compound  space group  functional  predicted volumetric deformation potential of the energy gap [eV]
monoclinic CsRb(SeH)₂  Pm, No. 6  ML-DFT (r2SCAN)  -1.96
Li2VS4  C2/m  ML-DFT (r2SCAN)  0.81